Within ML-r2SCAN+rVV10 shifted to the HSE06 gap, CsKCa₂As₂ [P4mm] is found to have an ideal PCE at 0.5 μm absorber thickness (direct transitions only) of 12 %.
Zn(H2PO2)2 [Pmma] was studied in ML-r2SCAN+rVV10 shifted to the HSE06 gap, where its ideal PCE at 0.5 μm absorber thickness (direct transitions only) equals 0 %.